ML-r²SCAN predicts that tetragonal Ba4Sr3Zn [P4/mmm, #123] has a wavelength (dip in reflectance) of 466 nm.
ML-r²SCAN predicts that hexagonal Ga3Nb2Ta2 [P6/mmm, #191] has a longitudinal sound speed of 5.37 km/s.
ML-r²SCAN predicts that orthorhombic Hf3LaPd [Cmmm, #65] has a permittivity at 633 nm (ε2) of 23.4.
ML-r²SCAN gives orthorhombic Ga3RhScSn2Y2 [Amm2, #38] a unscreened plasma energy of free electrons of 3.00 eV.